Machine-learning estimates, not calculations

Compound	Method	Remark	Work of separation [J/m²]
P4/mmm BaNb4O6(100) on Pnma LaAsTe(001)	surrogate r²SCAN+rVV10	this method failed a lab check: work of separation	2.1
P6_3/mmc Ti2InN (10-10) grown on I-42d AgGaTe2 (101)	surrogate r²SCAN+rVV10	this method failed a lab check: work of separation	1
Fd-3m PrMg2 (110) grown on Cmcm ScGe (001)	surrogate r²SCAN+rVV10	-	2
Fddd RuAl2(001) on F-43m ZnSe(111)A	surrogate r²SCAN+rVV10	-	1.2